Estimates for ideal, clean interfaces

H-phase Ti$_2$AlN (10-10) on top of orthorhombic MoP$_2$ (021)
functional: surrogate r2SCAN+rVV10
work of separation: 1.9 J/m^2